These calculated values have been blurred a little, so none is exact.

The pair binding energy (Al_Zr⁰ + Ga_Hf⁰ ⇌ (Al_Zr–Ga_Hf)⁰, energy released on pairing) obtained with approximate r2SCAN meta-GGA for the Al_Zr-Ga_Hf associate in monoclinic HZO (Pc, ordered arrangement of the alloy atoms) (remark: the host may rearrange around Al_Zr–Ga_Hf(0)) is about 0.6 eV.
In the approximate HSE06 hybrid DFT description of the F_O-N_O associate in rhombohedral lanthanum aluminate, the pair binding energy (neutral pair from neutral constituents, energy released on pairing) is 2.87 eV.
If you need the energy change on moving the impurity from the main interface site to a substitutional site in the second atomic layer of Si for Ge on (110) Si with Sb substitution for either Ge or Si at the interface (areal density 1.59 × 10¹⁴ cm⁻²), approximate r2SCAN meta-GGA gives about 0.00 eV.
What does approximate r²SCAN with HSE06 band edges give for the n-type Schottky barrier height of ZrNi2Si2/Ge(100) (remark: this method failed its lab check)? 0.77 eV.
If you need the E(d = 4.68 Å) − E(nearest pair) for q = -2 (lowest found) for the Mg_Zn-V_Zn associate in monoclinic IGZO (P2/m, ordered arrangement of the alloy atoms), approximate r2SCAN meta-GGA gives 0.17 eV.
Modelling the Ge_In-Si_In associate in cubic indium oxide with approximate HSE06 hybrid DFT, one finds that the pair binding energy (neutral pair from neutral constituents, energy released on pairing) is about -0.26 eV.
According to approximate HSE06 hybrid DFT, the pair binding energy (C_O⁺⁶ + F_i⁻¹ ⇌ (C_O–F_i)⁺⁵, energy released on pairing) for C on O's site next to interstitial F in monoclinic HfO2 (P21/c) (remark: C_O–F_i(+5) can rearrange into a lower defect; C_O–F_i(+5) may not be converged; C_O–F_i can rearrange into a lower defect; the host may rearrange around C_O(+6); C_O(+6) may not be converged; F_i can rearrange into a lower defect) equals 1.73 eV.
Using approximate PBE0, we find that the charge-state transition level (0/−2) referenced to the VBM for a vacancy of O next to a vacancy of O in HfO2 (Pca21) is about 5.5 eV.
Approximate r2SCAN meta-GGA pair binding energy (Sn_Hf⁰ + Cu_i⁺² ⇌ (Sn_Hf–Cu_i)⁺², energy released on pairing) for Sn on Hf's site next to interstitial Cu in monoclinic HfO2 (P21/c): about -0.2 eV.
We consider the O-on-As substitutional defect at the interface of In0.25Ga0.75As on (001)-oriented GaAs (areal density 1.56 × 10¹⁴ cm⁻²), for which the approximate HSE06 hybrid DFT E_rel (As site, In0.25Ga0.75As interior, main interface site = 0) is about -0.08 eV.
For the Y_Ca-V_Ca associate in cubic calcium fluoride, we find the approximate HSE06 hybrid DFT pair binding energy (Y_Ca⁺¹ + V_Ca⁻² ⇌ (Y_Ca–V_Ca)⁻¹, energy released on pairing) to be 1.30 eV.
Modelling the N_As-Zn_Ga associate in gallium arsenide with approximate HSE06 hybrid DFT, one finds that the pair binding energy (neutral pair from neutral constituents, energy released on pairing) is about 0.3 eV.
For the change in band lineup (In0.5Al0.5As minus InP) for bismuth sitting on arsenic or phosphorus sites where the In0.5Al0.5As layer meets the underlying InP(001) (areal density 0.72 × 10¹⁴ cm⁻²), the approximate r2SCAN meta-GGA value is about 0.00 eV.
We consider the Nb_Zr-V_O associate in monoclinic zirconia, for which the approximate PBE0 charge-state transition level (−2/−3) referenced to the VBM is 5.7 eV.
For the barrier to long-range migration in three dimensions for interstitial antimony diffusion in cubic cuprous oxide (Pn-3m, cuprite, charge state +1) (remark: The lowest form's or the saddle's largest moves, in the smaller cell and then in HSE06, add up to over 0.8 Å, so HSE06's value is less sure; In HSE06, in the smaller cell, the end of a hop relaxed to below the form that HSE06's barrier counts from, so that barrier may be too low by about 0.2 eV), the approximate r2SCAN meta-GGA value is 0.43 eV.
In approximate HSE06 hybrid DFT, the pair binding energy (E_F at the VBM, energy released on pairing) associated with Li on Ga's site next to Sc on Ga's site in wurtzite GaN (P63mc) is about 0.30 eV.
For the pair binding energy (neutral pair from neutral constituents, energy released on pairing) of the F_O-Si_La associate in hexagonal lanthanum oxide (P-3m1) (remark: a level of F_O(0) may be missing), approximate HSE06 hybrid DFT yields about 0.7 eV.
